Surrogate-model predictions

Crystal; Functional; Remark; Work of separation [J/m^2]
Na (110) bonded to Li2O (110) (antifluorite structure); estimated r2SCAN+rVV10; this method failed a lab check: a work of adhesion's change between two substrates; 0.4
film of FeSn (20-21) on MnPt (101); estimated r2SCAN+rVV10; -; 2.7
film of TaB (001) on NbO (100); estimated r2SCAN+rVV10; -; 4.2
film of CdZnTe2 (100) [zincblende (110)] on InAs (110); estimated r2SCAN+rVV10; -; 1.1
P63/mmc CuScO2(11-22) on Pmc21 AlInN2(100) [wurtzite (11-20)]; estimated r2SCAN+rVV10; -; 2.5
film of Cs2PtC2 (10-10) on Sm2O2S (01-11); estimated r2SCAN+rVV10; -; 0.2
P63/mmc Hf(10-10) on P-6m2 WN(0001); estimated r2SCAN+rVV10; -; 6
film of SrMnO3 (110) on Ga2Se3 (010); estimated r2SCAN+rVV10; -; 1